Machine-learning estimates, not calculations

{"compound": "P63/mmc PtSb(10-11) on F-43m CdTe(100)", "method": "estimated r²SCAN+rVV10", "remark": "this method failed a lab check: work of separation", "interface separation energy [J/m²]": 0.96}
{"compound": "P63/mmc Pr(0001) on Pnma Cr3C2(001)", "method": "estimated r²SCAN+rVV10", "interface separation energy [J/m²]": 3.29}
{"compound": "Ca(111) on TaB(111) (CrB structure)", "method": "estimated r²SCAN+rVV10", "remark": "this method has passed no lab check, and failed one on pairs that react", "work of interfacial separation per unit area [J/m²]": 2.41}
{"compound": "P213 RhSi(110) on I-42d ZnSiAs2(110)", "method": "estimated r²SCAN+rVV10", "remark": "this method failed a lab check: work of separation", "interface separation energy [J/m²]": 1.41}